Estimates for ideal, clean interfaces

Q: What does ML-predicted r2SCAN+rVV10 give for a film of Cmcm TiSi₂(001) on I4/mmm In(110)?
A: The work of separation (WoS) is 1.4 J/m².

Task: estimate the ML-predicted r2SCAN+rVV10 result for a film of Pnma Ir₃Si₄(100) on Imma BaAg₂(011).
Answer: work of separation (WoS) 1.8 J/m²

Task: estimate the ML-predicted r2SCAN+rVV10 result for a film of Pnma Nb₂C(011) on P6₃/mmc Ti₃SiC₂(0001).
Answer: work of separation (WoS) 3.5 J/m²

Q: What does ML-predicted r2SCAN+rVV10 give for a film of Pbam Ca₂SnO₄(010) on P2/c GdTaO₄(001)?
A: The work of separation (WoS) is 1.6 J/m².